compound, symmetry, case, functional, remark, result
LiPmSmCu, P4mm, "neutral Li vacancy, Li-rich", ML-r2SCAN meta-GGA, -, formation energy 0.67 eV
BaY2CoO5, Pnma, -, ML-r2SCAN+U, -, bulk modulus 133 GPa
cobalt monosilicide/AlGaN2 (10-10) interface, -, -, ML-r2SCAN meta-GGA, -, interface energy 2.24 J/m²
R-3m CuRhO2 (11-20) deposited on P-3m1 CaZn2As2 (0001), -, -, ML-r2SCAN+rVV10, this method failed a lab check, work of separation 1.68 J/m²
caesium tribromide (CsBr3), P63/mcm, -, ML-HSE06 hybrid DFT, -, predicted band gap 3.03 eV
Rb3Sr7Nb12Cl4F42, P21/c, -, ML-r2SCAN meta-GGA, -, formation energy -3.29 eV/atom
amorphous Zr65Al29B6 oxide, -, -, ML-r2SCAN with HSE06's shift, a learned potential made the glass; this method failed a lab check, predicted Tauc gap 5.25 eV
YV6Ge6(105) surface, Immm, -, ML-r2SCAN meta-GGA, -, surface energy 1.93 J/m2